Neural-network predictions for possibly hypothetical materials (not first-principles results)

With ML-r2SCAN+U, we obtain for CaGeLaMnO6 [P1] a ∂Eg/∂p of -21 meV/GPa. Calculations on Ag2As2MgS2Si [C2] with ML-r2SCAN yield a ∂Eg/∂p of 12 meV/GPa. With ML-r2SCAN, we obtain for LiSi2WN5 [Cm] a ∂Eg/∂p of 5 meV/GPa. Calculations on Bi2V3(CrO4)6 [P1] with ML-r2SCAN+U yield a ∂Eg/∂p of -3 meV/GPa. Calculations on AlIrMnTa [F-43m] with ML-r2SCAN yield a ∂Eg/∂p of -6 meV/GPa. Calculations on O5PdSiSr [C2/c] with ML-r2SCAN+U yield a ∂Eg/∂p of 12 meV/GPa. With ML-r2SCAN, we obtain for AsHSr2 [Fd-3m] a ∂Eg/∂p of -20 meV/GPa. Calculations on O4Te3Y4 [Amm2] with ML-r2SCAN yield a ∂Eg/∂p of 7 meV/GPa.